Estimates, from a fitted model

For each compound: ML-estimated band gap [electronvolts]; ML-estimated formation enthalpy [eV/atom]
EuSe4Zn3: 2.4 -1.20
Zn2Te0.95Se0.05S: 2.5 -0.80
In0.56Ga0.44AgTe2: 1.1 -0.30
sodium hafnate (Na2HfO3): 5.8 -2.91
Al0.36Ga0.64As: 1.9 -0.50
ZnPO3: 5.9 -2.21
MnGeCu2Se2S2: 1.9 -0.50
Ca2MgAs2: 1.7 -1.19
Mn4Al6S0.95Mo0.05O12 (I-43m): 4.4 -2.89
CsGdCdS3: 3.5 -1.67
Si1.99Ge0.01H18C6S: 5.7 -0.19
Lu(InSe2)3: 1.4 -0.97
Cs0.5Rb0.5ErZnTe3: 1.7 -1.22
KGeFeS4 (P2_1): 1.8 -0.82
Fe0.2Mn0.8Al2O4: 4.3 -3.08
Nb4AlTe4Se4: 0.08 -0.83
HgBr1.9I0.1: 3.2 -0.57
Cu3S2Se2Ta: 2.5 -0.65
Li2CdS2: 3.2 -1.21
La0.95Y0.05BiO3: 2.8 -2.50
Ni0.93Nb0.07O: 3.5 -1.38
KGeP: 1.3 -0.42
KLaGeSe3.2Te0.8: 2.0 -1.28
Y7O5F11: 7.8 -4.32